Estimates, from a fitted model

Each compound, then its ML-estimated fundamental gap [eV]
Rb2Nb2HgSe11 | 1.5
O13PRb3W3 | 3.3
CaMoO7Y2 | 3.0
CrNb3O12Sr3 | 2.6
In0.7Al1.3O3 | 4.9
SnTe0.4Se0.6 (Pnma, no. 62) | 0.59
Cd0.76Co0.24O | 2.0
CaMg2O8P2 | 7.5
CrCl2.4I0.6 | 1.7
ordered Ag2Se0.5Te0.5 (P4mm, no. 99) | 0.15
TeAl | 2.1
B3Se12Sr6Y | 2.4
Na2O8V3 (P4bm, no. 100) | 0.57
CuEr2S7Sb | 1.5
CuNdO11Rh5Sr | 1.1
KLi2Sb | 1.5
AlCuCl5 | 2.7
Ge2Te3 | 1.0
Tl0.91In0.8Sn0.09Se2 | 1.7
H3KO2 | 6.3
BaC0.952S0.952N0.91Cl0.09 | 4.2
CsDy0.3Tb0.7ZnSe3 | 2.4
HNZn (F-43m, no. 216) | 3.0
Se0.2B0.8 | 2.8
Rb2SiCl1.2F4.8 | 7.9
Cu2CdGe0.84Sn0.16Se4 | 1.2
W0.76Nb0.24O2.941 | 3.1
CeGaO8P2 | 4.1
HoO3Zn | 4.1
CaMnN3Tl3 | 0.55
Li2O6SeZr | 4.1
La0.6NiSb1.4S4 | 0.9